compound & space group & theory & B$_{0}$ [GPa] \\
\hline
C$_{13}$H$_{18}$Cl$_{2}$FeAu$_{4}$O & P1, triclinic & ML-r2SCAN+rVV10 & 15.0 \\